Estimates, from a fitted model

Columns: ML-estimated T_m [kelvin]; ML-estimated hardness H [GPa]; ML-estimated volume per atom [Å^3]; ML-estimated ΔH_f [eV/atom]
Al5Nb: 1600 5.1 16.2 -0.30
Na2HgSiS4: 1000 1.39 23 -0.94
NiH2: 900 4.65 5.8 0.01
In2Ir intermetallic [#62]: 1400 4.09 19.7 -0.26
Y3Tl5 intermetallic: 1300 1.24 26 -0.48
Ag2CdI4 (silver cadmium iodide) [#82]: 620 0.52 37 -0.52
Tl3PS3 [R3m]: 640 0.493 26 -0.39
FeSb: 1300 4.76 17.7 -0.08